Values estimated by a neural network (not simulated directly).

Q: What does ML-r2SCAN+rVV10 with HSE06 band edges give for the ML TiS₃/Pb(111) interface (remark: this method failed a lab check)?
A: The electron injection barrier is 0.19 eV.

Task: estimate the ML-r2SCAN+rVV10 with HSE06 band edges result for monolayer BiOI on ZrC(100) (remark: this method failed a lab check).
Answer: electron injection barrier -0.48 eV